Estimated by a model fitted to DFT

cubic CoSi(110)/orthorhombic Sc$_{2}$S$_{3}$(001) interface by ML-predicted r2SCAN+rVV10 (remark: this method failed a lab check: work of separation) => separation work 0.93 J/m^2
tetragonal BaHfN$_{2}$(001)/orthorhombic CsPbBr$_{3}$(010) interface by ML-predicted r2SCAN+rVV10 => separation work 0.73 J/m^2